Estimates from a network trained on simulations for materials that may not exist (not first-principles results)

[ML-r2SCAN with hybrid band edges] amorphous Sb0.6Ga0.4O2.1 on InP (remark: a learned potential made the glass; this method failed a lab check): Ec(Sb0.6Ga0.4O2.1) - Ec(InP) = -0.01 eV
[ML-r2SCAN with hybrid band edges] Ge0.9Be0.1O1.9/GaSb insulator-semiconductor interface (remark: a learned potential made the glass; this method failed a lab check): Ec(Ge0.9Be0.1O1.9) - Ec(GaSb) = 1.13 eV
[ML-r2SCAN with hybrid band edges] amorphous Hf0.9P0.1O1.95 on monolayer WS2 (remark: a learned potential made the glass; this method failed a lab check): Ec(Hf0.9P0.1O1.95) - Ec(WS2) = 1.97 eV
[ML-r2SCAN with hybrid band edges] amorphous Zn0.8Si0.2O1.2 on GaN (remark: a learned potential made the glass; this method failed a lab check): Ec(Zn0.8Si0.2O1.2) - Ec(GaN) = 0.43 eV
[ML-r2SCAN with hybrid band edges] Si0.9Sc0.1O1.67N0.19/GaN insulator-semiconductor interface (remark: a learned potential made the glass; this method failed a lab check): Ec(Si0.9Sc0.1O1.67N0.19) - Ec(GaN) = 3.75 eV
[ML-r2SCAN with hybrid band edges] Gd2Zn2O5/InSb insulator-semiconductor interface (remark: a learned potential made the glass; this method failed a lab check): Ec(Gd2Zn2O5) - Ec(InSb) = 2.02 eV
[ML-r2SCAN with hybrid band edges] amorphous Si0.9Hf0.1O2 on Ga2AsSb (remark: a learned potential made the glass; this method failed a lab check): Ec(Si0.9Hf0.1O2) - Ec(Ga2AsSb) = 4.12 eV
[ML-r2SCAN with hybrid band edges] B0.8Sc0.2O1.5/GaSb insulator-semiconductor interface (remark: a learned potential made the glass; this method failed a lab check): Ec(B0.8Sc0.2O1.5) - Ec(GaSb) = 3.67 eV
[ML-r2SCAN with hybrid band edges] TaO2.14P0.24/GaN insulator-semiconductor interface (remark: a learned potential made the glass; this method failed a lab check): Ec(Ta1O2.14P0.24) - Ec(GaN) = 1.34 eV
[ML-r2SCAN with hybrid band edges] amorphous Zr0.6Al0.4O1.8 on Si (remark: a learned potential made the glass; this method failed a lab check): Ec(Zr0.6Al0.4O1.8) - Ec(Si) = 1.31 eV
[ML-r2SCAN with hybrid band edges] Si0.7Hf0.3O2/InAs insulator-semiconductor interface (remark: a learned potential made the glass; this method failed a lab check): Ec(Si0.7Hf0.3O2) - Ec(InAs) = 4.68 eV
[ML-r2SCAN with hybrid band edges] Sm0.6B0.4O1.5/GaN insulator-semiconductor interface (remark: a learned potential made the glass; this method failed a lab check; 4f levels left out): Ec(Sm0.6B0.4O1.5) - Ec(GaN) = 2.28 eV
[ML-r2SCAN with hybrid band edges] Ge0.5Nb0.5O1.27N0.32/4H-SiC insulator-semiconductor interface (remark: a learned potential made the glass; this method failed a lab check): Ec(Ge0.5Nb0.5O1.27N0.32) - Ec(4H-SiC) = -0.21 eV
[ML-r2SCAN with hybrid band edges] Ta2Zr2O9/4H-SiC insulator-semiconductor interface (remark: a learned potential made the glass; this method failed a lab check): Ec(Ta2Zr2O9) - Ec(4H-SiC) = 0.32 eV
[ML-r2SCAN with hybrid band edges] YPO3/4H-SiC insulator-semiconductor interface (remark: a learned potential made the glass; this method failed a lab check): Ec(YPO3) - Ec(4H-SiC) = 2.16 eV
[ML-r2SCAN with hybrid band edges] Ge0.6Y0.4O1.8/GaN insulator-semiconductor interface (remark: a learned potential made the glass; this method failed a lab check): Ec(Ge0.6Y0.4O1.8) - Ec(GaN) = 1.26 eV
[ML-r2SCAN with hybrid band edges] amorphous Zr0.6Hf0.4O1.22P0.52 on GaN (remark: a learned potential made the glass; this method failed a lab check): Ec(Zr0.6Hf0.4O1.22P0.52) - Ec(GaN) = 0.75 eV
[ML-r2SCAN with hybrid band edges] Ga0.8Nb0.2O1.7/4H-SiC insulator-semiconductor interface (remark: a learned potential made the glass; this method failed a lab check): Ec(Ga0.8Nb0.2O1.7) - Ec(4H-SiC) = -0.25 eV
[ML-r2SCAN with hybrid band edges] amorphous AlErO3 on 4H-SiC (remark: a learned potential made the glass; this method failed a lab check; 4f levels left out): Ec(AlErO3) - Ec(4H-SiC) = 0.67 eV
[ML-r2SCAN with hybrid band edges] amorphous Sb1O1.52N0.65 on monolayer WS2 (remark: a learned potential made the glass; this method failed a lab check): Ec(Sb1O1.52N0.65) - Ec(WS2) = 0.67 eV
[ML-r2SCAN with hybrid band edges] HfMgO3/SiGe insulator-semiconductor interface (remark: a learned potential made the glass; this method failed a lab check): Ec(HfMgO3) - Ec(SiGe) = 2.20 eV
[ML-r2SCAN with hybrid band edges] La0.9Sc0.1O1.09N0.27/Si insulator-semiconductor interface (remark: a learned potential made the glass; this method failed a lab check): Ec(La0.9Sc0.1O1.09N0.27) - Ec(Si) = 1.06 eV
[ML-r2SCAN with hybrid band edges] Ti0.6Zn0.4O1.6/GaN insulator-semiconductor interface (remark: a learned potential made the glass; this method failed a lab check): Ec(Ti0.6Zn0.4O1.6) - Ec(GaN) = 0.93 eV
[ML-r2SCAN with hybrid band edges] amorphous Al0.6Ho0.4O1.5 on Si3Ge (remark: a learned potential made the glass; this method failed a lab check; 4f levels left out): Ec(Al0.6Ho0.4O1.5) - Ec(Si3Ge) = 2.00 eV
[ML-r2SCAN with hybrid band edges] Si2Ta2O9/InSb insulator-semiconductor interface (remark: a learned potential made the glass; this method failed a lab check): Ec(Si2Ta2O9) - Ec(InSb) = 2.87 eV
[ML-r2SCAN with hybrid band edges] Y0.9In0.1O1.33N0.15/GaN insulator-semiconductor interface (remark: a learned potential made the glass; this method failed a lab check): Ec(Y0.9In0.1O1.33N0.15) - Ec(GaN) = 0.82 eV
[ML-r2SCAN with hybrid band edges] P0.8Mg0.2O2.2/4H-SiC insulator-semiconductor interface (remark: a learned potential made the glass; this method failed a lab check): Ec(P0.8Mg0.2O2.2) - Ec(4H-SiC) = 4.42 eV
[ML-r2SCAN with hybrid band edges] Sr0.8Y0.2O0.8N0.2/GaN insulator-semiconductor interface (remark: a learned potential made the glass; this method failed a lab check): Ec(Sr0.8Y0.2O0.8N0.2) - Ec(GaN) = 0.36 eV
[ML-r2SCAN with hybrid band edges] Nb2Si2O9/Ge insulator-semiconductor interface (remark: a learned potential made the glass; this method failed a lab check): Ec(Nb2Si2O9) - Ec(Ge) = 1.68 eV
[ML-r2SCAN with hybrid band edges] amorphous Dy0.6In0.4O1.5 on GaAs (remark: a learned potential made the glass; this method failed a lab check; 4f levels left out): Ec(Dy0.6In0.4O1.5) - Ec(GaAs) = 0.26 eV
[ML-r2SCAN with hybrid band edges] amorphous Lu0.9Ba0.1O1.45 on GaN (remark: a learned potential made the glass; this method failed a lab check): Ec(Lu0.9Ba0.1O1.45) - Ec(GaN) = 1.43 eV
[ML-r2SCAN with hybrid band edges] Ba0.6Ta0.4O1.6/4H-SiC insulator-semiconductor interface (remark: a learned potential made the glass; this method failed a lab check): Ec(Ba0.6Ta0.4O1.6) - Ec(4H-SiC) = 0.21 eV